{"formula": "Ge51Sb22Se17Si10 glass", "xc": "ML-r²SCAN+rVV10", "remark": "a learned potential made the glass", "formation energy E_f [eV atom⁻¹]": 0.06}
{"formula": "W81N19 glass", "xc": "ML-r²SCAN", "remark": "a learned potential made the glass", "formation energy E_f [eV atom⁻¹]": 0.22}